Output of a DFT surrogate for materials that may not exist (not first-principles results)

ML-DFT (r2SCAN) run on Hg3O7V2(111) slab (#1), from the bulk band edges finished: ionisation energy = 6.89 eV
ML-hybrid DFT (HSE06) run on NaTlF4 (I41/amd), (100) surface, from the bulk band edges finished: ionisation energy = 10.70 eV
ML-DFT (r2SCAN) run on B3GeNa(201) slab (#205), from the bulk band edges finished: ionisation energy = 4.68 eV
ML-hybrid DFT (HSE06) run on Na2InCrSe4 (P2/m), (11-1) surface, from the bulk band edges finished: ionisation energy = 5.35 eV